Estimated by a model fitted to DFT

{"formula": "hexagonal Sr(0001)/hexagonal Si3N4(10-10) junction", "xc": "ML-estimated r²SCAN+rVV10", "remark": "this method failed a lab check: work of separation", "work of separation [J/m²]": 2.5}
{"formula": "fcc Pd(100)/orthorhombic SrSnO3(001) junction", "xc": "ML-estimated r²SCAN+rVV10", "remark": "this method failed a lab check: work of separation", "work of separation [J/m²]": 1.76}
{"formula": "cubic YSe(100)/trigonal Ti2O(01-11) junction", "xc": "ML-estimated r²SCAN+rVV10", "work of separation [J/m²]": 1.36}
{"formula": "orthorhombic ZrSi(111)/bcc Cr(100) junction", "xc": "ML-estimated r²SCAN+rVV10", "work of separation [J/m²]": 2.53}
{"formula": "P63/mmc Ru2B3(10-12) on Cmcm LaRh(010)", "xc": "ML-estimated r²SCAN+rVV10", "work of separation [J/m²]": 2.97}
{"formula": "I4/mcm Co2B(110) on I41md TaAs(103)", "xc": "ML-estimated r²SCAN+rVV10", "work of separation [J/m²]": 3.25}
{"formula": "P63/mmc Sc2O2S(0001) on P-3m1 Ge2As2Te5(0001)", "xc": "ML-estimated r²SCAN+rVV10", "work of separation [J/m²]": 0.26}
{"formula": "orthorhombic Pd3Te2(010)/tetragonal ZnSnP2(110) junction", "xc": "ML-estimated r²SCAN+rVV10", "remark": "this method failed a lab check: work of separation", "work of separation [J/m²]": 1.43}